# Neural-network predictions for real and hypothetical materials (not calculations)

[ML-HSE06] (010)-oriented S4Sb surface (C2/c), from the bulk band edges: VBM depth below vacuum = 5.60 eV
[ML-r²SCAN+rVV10] S3SbSc (Pnma), temperature: 300: lattice contribution to the thermal conductivity at 300 K (directional average, single isotope per element, r2SCAN + BTE) = 2.66 W/(m K)
[ML-HSE06] BaGa2TeO6 (R32), (11-23) surface, from the bulk band edges: VBM depth below vacuum = 6.26 eV
[ML-r2SCAN] (010)-oriented germanium nitride surface (Pbam), from the bulk band edges: VBM depth below vacuum = 6.23 eV
[an ML model of the study of a defect (r²SCAN, against HSE06's band edges)] Ca2MgO3 (P-3m1), Ge on the O site (GeO) (remark: further charges may be stable): formation energy of the defect with the Fermi level at mid-gap, under growth conditions that favour it = 4.63 eV
[ML-r²SCAN+rVV10 with HSE06 band edges] V(110)/1L-MoS2 junction (remark: this method failed a lab check): electron injection barrier = 0.90 eV
[ML-r²SCAN, quasi-harmonic to first order] YPtBi (F-43m): average linear CTE at 300 K (r2SCAN) = 10.4 ×10⁻⁶ K⁻¹
[ML-RPBE] (011)-oriented Au4Cu4Lu3 surface (Immm): RPBE Ead(OOH) = 2.15 eV
[ML-r2SCAN] MgO8PbV2 (C2/m): electron effective mass = 1.75 m_0
[ML-r²SCAN+rVV10 with HSE06 band edges] Sc(0001)/1L-phosphorene junction (remark: this method failed a lab check): electron injection barrier = 0.79 eV
[ML-HSE06] (100)-oriented Dy5Mo2O12 surface (C2), from the bulk band edges (remark: 4f levels left out): VBM depth below vacuum = 3.46 eV
[ML-HSE06, on the structure from r²SCAN] N8Si5Sr2 (Cc): HSE06 electronic dielectric constant = 4.07
[ML-r2SCAN] (110)-oriented C7Lu6Nb2 surface (Fm-3m): surface formation energy = 1.78 J/m^2
[ML-r2SCAN] ScPdZnBa (F-43m): bulk elastic modulus = 50.4 GPa
[ML-r²SCAN with HSE06's shift] SiO2–Ga2O3 glass (71 mol% SiO2, 29 mol% Ga2O3) (remark: a learned potential made the glass; this method failed a lab check): estimated E_Tauc = 4.66 eV
[ML-r²SCAN+rVV10] Al3Sc(111) deposited on BaO-terminated BaTiO3(001) (cubic perovskite type) (remark: this method failed a lab check): W_sep = 0.78 J/m^2
[ML-r²SCAN with HSE06's shift] Te0.76Sb0.14Si0.1 glass (remark: a learned potential made the glass; this method failed a lab check): estimated E_Tauc = 0.66 eV
[ML-r2SCAN] interface between PdSn and InGaP2(001): γ_int = 0.82 J/m^2
[ML-r2SCAN] CaMg12NbGe6Mo2 (Pmn21): bulk elastic modulus = 70 GPa
[ML-HSEsol] Ag2SnSeS2 (Cc): heat of formation = -0.30 eV/atom
[ML-r²SCAN+rVV10] Ta0.81Ti0.19O2.41 glass (remark: a learned potential made the glass): energy of formation from the elements = -3.08 eV/atom
[ML-HSE06] (001)-oriented AlCuSTe surface (I2_12_12_1), from the bulk band edges: VBM depth below vacuum = 5.80 eV
[ML-r2SCAN] (010)-oriented As2O2Sr5 surface (Ima2): surface formation energy = 0.66 J/m^2
[ML-RPBE] (210)-oriented AgYbZn2 surface (Pnma): RPBE adsorption energy of N = -0.20 eV
[ML-r2SCAN] vanadium (Im-3m), dilute Co impurity: enthalpy of solution from the pure element = -0.39 eV
[ML-r2SCAN] Hf2MgRh9 (P4/mmm): bulk elastic modulus = 220 GPa
[ML-r2SCAN] CCuW (P4_2/mmc): estimated electronic band gap = 0.00 eV
[ML-r2SCAN] (0001)-oriented BiCs2K surface (P6_3/mmc): VBM depth below vacuum = 1.88 eV
[ML-HSE06] SrZr4(PO4)6 (R-3), Li on Sr's site (remark: further charges may be stable): transition level ε(+/0) measured from the VBM = 0.42 eV
[ML-r²SCAN+rVV10] Th4AuAs3 (R-3m): free-carrier plasma frequency = 2.82 eV
[ML-r2SCAN] Sc0.46Hf0.39Ti0.15O1.77 glass (remark: a learned potential made the glass): zero-frequency dielectric constant = 21.2
[ML-HSE06] (10-1)-oriented gadolinium oxyhydroxide surface (P2_1/m), from the bulk band edges: VBM depth below vacuum = 6.29 eV